Surrogate-model predictions

Task: estimate the ML-predicted r2SCAN+rVV10 result for Pm-3n V3Sn(100) on Ia-3 In2O3(100) (remark: this method failed a lab check: work of separation).
Answer: work of separation per unit area 3.39 J m⁻²

Task: estimate the ML-predicted r2SCAN+rVV10 result for hexagonal ZrB2(10-11) deposited on trigonal CdAs2O6(10-10) (remark: this method failed a lab check: work of separation).
Answer: work of separation per unit area 3.97 J m⁻²

Q: What does ML-predicted r2SCAN+rVV10 give for orthorhombic BaAg2(112) deposited on monoclinic HfSe3(001) (remark: this method failed a lab check: work of separation)?
A: The work of separation per unit area is 1.23 J m⁻².

Q: What does ML-predicted r2SCAN+rVV10 give for Pm-3m YAg(110) on P3121 GeO2(10-11) (remark: this method failed a lab check: work of separation)?
A: The work of separation per unit area is 3.2 J m⁻².

Task: estimate the ML-predicted r2SCAN+rVV10 result for Im-3m Mo(111) on R-3 ZnGeO3(0001) (remark: this method failed a lab check: work of separation).
Answer: work of separation per unit area 2.02 J m⁻²

Q: What does ML-predicted r2SCAN+rVV10 give for tetragonal Ta2Si(211) deposited on tetragonal FeNi(101)?
A: The work of separation per unit area is 4.23 J m⁻².

Q: What does ML-predicted r2SCAN+rVV10 give for P-3m1 MgCl2(0001) on Fm-3m CaTe(100)?
A: The work of separation per unit area is 0.18 J m⁻².

Task: estimate the ML-predicted r2SCAN+rVV10 result for P4/mcc NbTe4(110) on P-31m CdAs2O6(10-11) (remark: this method failed a lab check: work of separation).
Answer: work of separation per unit area 0.35 J m⁻²

Task: estimate the ML-predicted r2SCAN+rVV10 result for trigonal Sc2C(10-10) deposited on cubic TiN(100).
Answer: work of separation per unit area 1.46 J m⁻²

Q: What does ML-predicted r2SCAN+rVV10 give for ε-Cu15Si4(100) deposited on tetragonal CoPt(001)?
A: The work of separation per unit area is 4.33 J m⁻².

Task: estimate the ML-predicted r2SCAN+rVV10 result for monoclinic ScNbO4(110) deposited on orthorhombic BaZnF4(010).
Answer: work of separation per unit area 0.72 J m⁻²

Q: What does ML-predicted r2SCAN+rVV10 give for tetragonal Ba4As2O(110) deposited on hexagonal CdSe(10-10)?
A: The work of separation per unit area is 0.73 J m⁻².

Task: estimate the ML-predicted r2SCAN+rVV10 result for 4H-CdBr2(0001) deposited on CaFe2O4-type SrY2O4(100).
Answer: work of separation per unit area 0.31 J m⁻²

Q: What does ML-predicted r2SCAN+rVV10 give for γ-Ni(100) deposited on ferroelectric orthorhombic HfO2(110) (remark: this method failed a lab check: work of separation)?
A: The work of separation per unit area is 2.17 J m⁻².

Q: What does ML-predicted r2SCAN+rVV10 give for P63/mmc MgMoN2(10-12) on Cmcm SnSe(111)?
A: The work of separation per unit area is 1.13 J m⁻².

Q: What does ML-predicted r2SCAN+rVV10 give for WC-type ZrTe(10-10) deposited on hexagonal Si3N4(10-10) (remark: this method failed a lab check: work of separation)?
A: The work of separation per unit area is 0.62 J m⁻².

Task: estimate the ML-predicted r2SCAN+rVV10 result for hexagonal K3As(0001) deposited on monoclinic ScAl3N4(010) [wurtzite (11-20)].
Answer: work of separation per unit area 0.79 J m⁻²

Q: What does ML-predicted r2SCAN+rVV10 give for tetragonal Mo2B(001) deposited on defect chalcopyrite ZnIn2Te4(100) (remark: this method failed a lab check: work of separation)?
A: The work of separation per unit area is 2.06 J m⁻².

Task: estimate the ML-predicted r2SCAN+rVV10 result for hexagonal YCu5(10-10) deposited on D03-ordered Fe3Al(100).
Answer: work of separation per unit area 3.31 J m⁻²

Task: estimate the ML-predicted r2SCAN+rVV10 result for monoclinic Nb6C5(021) deposited on hexagonal Nb2AlC(0001).
Answer: work of separation per unit area 3.79 J m⁻²

Q: What does ML-predicted r2SCAN+rVV10 give for I4/m Ti5Se4(110) on I4/mmm In(110)?
A: The work of separation per unit area is 0.98 J m⁻².

Task: estimate the ML-predicted r2SCAN+rVV10 result for cubic Co2MnSi(111) deposited on H-phase Ti2AlN(0001).
Answer: work of separation per unit area 4.88 J m⁻²

Q: What does ML-predicted r2SCAN+rVV10 give for Al3Sc(111) in contact with OsB2(110) (ruthenium diboride type) (remark: this method has passed no lab check, and failed one on pairs that react)?
A: The interface separation energy is 3.28 J m⁻².

Task: estimate the ML-predicted r2SCAN+rVV10 result for B1 LaBi(100) deposited on NaCl-type LiI(100) (remark: this method failed a lab check: work of separation).
Answer: work of separation per unit area 0.31 J m⁻²

Task: estimate the ML-predicted r2SCAN+rVV10 result for CuPd(110) in contact with Li2SiO3(100) (lithium metasilicate type) (remark: this method failed a lab check: a work of adhesion's change between two substrates).
Answer: interface separation energy 0.66 J m⁻²

Q: What does ML-predicted r2SCAN+rVV10 give for Na(110) in contact with YB2(10−11) (aluminium diboride type) (remark: this method has passed no lab check, and failed one on pairs that react)?
A: The interface separation energy is 1.01 J m⁻².

Q: What does ML-predicted r2SCAN+rVV10 give for tetragonal Pd4Se(001) deposited on B2 YbIn(100)?
A: The work of separation per unit area is 3.8 J m⁻².

Q: What does ML-predicted r2SCAN+rVV10 give for Pb(001) in contact with GeO2(110) (rutile structure) (remark: this method failed a lab check: a work of adhesion's change between two substrates)?
A: The interface separation energy is 0.69 J m⁻².

Q: What does ML-predicted r2SCAN+rVV10 give for cubic ScPt3(111) deposited on hexagonal Zr(10-11)?
A: The work of separation per unit area is 4.37 J m⁻².

Q: What does ML-predicted r2SCAN+rVV10 give for hexagonal La10Si8O3(10-10) deposited on cubic RuAl(110)?
A: The work of separation per unit area is 3 J m⁻².

Task: estimate the ML-predicted r2SCAN+rVV10 result for Pd(111) in contact with Ta-terminated Ta2B(001) (CuAl2 type) (remark: this method has passed no lab check, and failed one on pairs that react).
Answer: interface separation energy 5.44 J m⁻²

Q: What does ML-predicted r2SCAN+rVV10 give for hexagonal Ti2InN(0001) deposited on triclinic Nb2Se9(010) (remark: this method failed a lab check: work of separation)?
A: The work of separation per unit area is 3.6 J m⁻².